Machine-learning estimates, not calculations

Formula  Method  Remark  Ideal work of separation [J/m²]
HoRh (110) on ZrW2 (110)  ML-r²SCAN+rVV10  -  3.66
Nb3Au (100) on ZnTiO3 (10-14)  ML-r²SCAN+rVV10  this method failed a lab check: work of separation  2.32
VRh3 (110) on CoSi2 (110)  ML-r²SCAN+rVV10  -  4.92
Bi (0001) on KLaTe2 (0001)  ML-r²SCAN+rVV10  this method failed a lab check: work of separation  0.25
Pb (111) on MgCl2 (0001)  ML-r²SCAN+rVV10  this method failed a lab check: work of separation  0.23
Te4O9 (0001) on SiC2N4 (111)  ML-r²SCAN+rVV10  -  0.97
Sc (0001) on a zircon-structured ScPO4 (100) substrate  ML-r²SCAN+rVV10  this method failed a lab check: a work of adhesion's change between two substrates  1.52
SrRuO3 (010) on ZrAl3 (001)  ML-r²SCAN+rVV10  -  4.82
ScRh3 (110) on Cu2SiSe3 (010)  ML-r²SCAN+rVV10  this method failed a lab check: work of separation  2.99
TiAl3 (112) on Hf5Si3 (10-10)  ML-r²SCAN+rVV10  -  3.58
Ti6O (0001) on cubic CuI (111)A  ML-r²SCAN+rVV10  this method failed a lab check: work of separation  1.48
Au (111) on W2B (001)  ML-r²SCAN+rVV10  -  3.88
HfMo2 (100) on ScGe (111)  ML-r²SCAN+rVV10  -  3.43
LaNi2 (111) on Co2AlSi2 (11-20)  ML-r²SCAN+rVV10  -  2.42
ScPt3 (110) on Pr (0001)  ML-r²SCAN+rVV10  -  3.94
P4/mmm TiAl(101) on P6/mmm LaGa2(0001)  ML-r²SCAN+rVV10  -  2.78
BeO (0001)A on SrSb2O6 (11-20)  ML-r²SCAN+rVV10  -  2.5
CoGa (110) on Si (111)  ML-r²SCAN+rVV10  this method failed a lab check: work of separation  2.64
GaAs (111)A on ThO2 (111)  ML-r²SCAN+rVV10  -  1.2
NaTmS2 (0001) on CsPbF3 (110)  ML-r²SCAN+rVV10  -  0.42
Ga (010) on a scheelite-structured SrMoO4 (112) substrate  ML-r²SCAN+rVV10  this method failed a lab check: a work of adhesion's change between two substrates  0.66
GaS (0001) on BaZrO3 (100)  ML-r²SCAN+rVV10  -  0.44
Nb (110) on a FeB-structured TiSi (001) substrate  ML-r²SCAN+rVV10  this method has passed no lab check, and failed one on pairs that react  3.69
C2/m Ni3Sn4(001) on I4/mcm Mo2B(001)  ML-r²SCAN+rVV10  -  3.86
Pd3Sn (100) on SrTl (110)  ML-r²SCAN+rVV10  -  2.67
Fm-3m ScSe(100) on Fm-3m ZrB12(100)  ML-r²SCAN+rVV10  -  2.45
Co2B (110) on Tb (10-11)  ML-r²SCAN+rVV10  -  4.27
Pd2Si (10-10) on Rb2PbCl6 (111)  ML-r²SCAN+rVV10  this method failed a lab check: work of separation  1.41
Nb5Si3 (100) on Cr3Si (100)  ML-r²SCAN+rVV10  -  4.36
Cr2AlC (10-10) on BaZnF4 (010)  ML-r²SCAN+rVV10  this method failed a lab check: work of separation  0.5
Pm-3n W(100) on Cmc21 K2S3(010)  ML-r²SCAN+rVV10  this method failed a lab check: work of separation  3.23
Nb (110) on GeS (100)  ML-r²SCAN+rVV10  this method failed a lab check: work of separation  2.96